Rough figures, taken from calculations and perturbed at random

ZnS (F-43m), vacancy-mediated Al diffusion, zinc-blende, on Zn's site, paired with a vacancy of Zn, charge -1 | approximate r2SCAN | long-range migration barrier (in all three dimensions) 1.49 eV
zinc-blende ZnSe, Hf_int^+2 | approximate HSE06 | migration barrier (in all three dimensions) 0.83 eV
SnO2 (P42/mnm), Fe migration by the interstitial mechanism, rutile, charge +3, unpaired electrons: 5 | approximate HSE06 | migration barrier (along [0 0 1]) 0.29 eV
α-Al2O3, 0 state of S_O bound to a nearest-neighbour O vacancy | approximate HSE06 (remark: At the highest saddle the closed shell isn't the lowest electronic state) | migration barrier (within the (0 0 1) plane) 4.46 eV